Compound & Symmetry & Functional & Remark & Estimated volume deformation potential of the band gap a$_V$ [eV] \\
\hline
HgMg$_2$S$_3$ & Fdd2, No. 43 & ML-r2SCAN meta-GGA & - & -3.13 \\
Dy3NiAlSe7 & P63 & ML-r2SCAN meta-GGA & 4f levels left out & 1.73 \\
Ca$_5$S$_6$Sr & C2/m, No. 12 & ML-r2SCAN meta-GGA & - & 2.11 \\
Al$_2$S$_6$TeZn & P1, No. 1 & ML-r2SCAN meta-GGA & - & 0.28 \\
Rb$_2$S$_4$SnZn & I$\bar{4}$2m, No. 121 & ML-r2SCAN meta-GGA & - & -1.24 \\
Ca$_4$O$_9$PdZr$_2$ & P6$_3$/m, No. 176 & ML-r2SCAN meta-GGA & - & -0.31 \\
Ba$_2$F$_6$OSi & Cc, No. 9 & ML-r2SCAN meta-GGA & - & -6.48 \\
Na$_2$Nb$_2$O$_{10}$SeYb$_2$ & P2$_1$/c, No. 14 & ML-r2SCAN meta-GGA & - & -0.89 \\
AcBiO$_3$ & P$\bar{4}$n2, No. 118 & ML-r2SCAN+U & - & 1.57 \\
MgAs2S4 & P1 & ML-r2SCAN+rVV10 & - & 1.33 \\
Mg$_3$O$_{24}$P$_6$Si$_4$ & Cmcm, No. 63 & ML-r2SCAN+U & - & -3.30 \\
Se9H11Cu2N15 & P-1 & ML-r2SCAN+rVV10 & - & 0.21 \\
Br$_4$K$_2$O$_2$Os & I4/mmm, No. 139 & ML-r2SCAN meta-GGA & - & 1.42 \\
fergusonite DyNbO$_4$ & - & ML-r2SCAN meta-GGA & 4f levels left out & 0.58 \\
C$_6$H$_5$ClN$_2$O$_2$ & P$\bar{1}$, No. 2 & ML-r2SCAN+rVV10 & - & 1.33 \\
spinel S$_4$Sc$_2$Zn & - & ML-r2SCAN meta-GGA & - & 1.84 \\